These calculated values have been blurred a little, so none is exact

compound, space group, case, method, remark, result
HfO2, Pca21, Zr on Hf's site next to interstitial O, approximate HSE, -, E_b (energy released on pairing) for (Zr(Hf)-O(i))′′ formed from Zr(Hf)× + O(i)′′ 0.07 eV
low quartz (SiO2), -, complex of hydrogen at an interstitial site and a magnesium dopant on a silicon site (H(i)–Mg(Si)), approximate HSE, the host may rearrange around Mg_Si–H_i(+2); the host may rearrange around Mg_Si(+1); a lower state of Mg_Si(+1) may be missing, E_b (energy released on pairing) for Fermi level at the valence band maximum 0.76 eV
4H-SiC, P6_3mc, complex of a carbon vacancy and an aluminum dopant on a silicon site (VC–AlSi), approximate HSE, -, E_b (energy released on pairing) for neutral defects 3.03 eV
Al2O3, R-3c, "H migration by the interstitial mechanism, corundum, charge +1", approximate HSE, -, migration energy (E_m) for three-dimensional transport 0.87 eV
monoclinic ZrO2, P21/c, Ga on Zr's site next to Si on Zr's site, approximate HSE, the host may rearrange around Ga_Zr–Si_Zr(+1); the host may rearrange around Ga_Zr–Si_Zr(+2), trap level E_t − E_v (+1/+2) 0.39 eV
hexagonal GaN, -, complex of a gallium vacancy and an arsenic dopant on a nitrogen site (VGa–AsN), approximate HSE, As_N–v_Ga can rearrange into a lower defect, trap level E_t − E_v (-2/-1) 2.31 eV
diamond-cubic Si, -, "diffusion of interstitial cobalt, charge state +1, unpaired electrons: 2", approximate HSE, -, migration energy (E_m) for three-dimensional transport 1.06 eV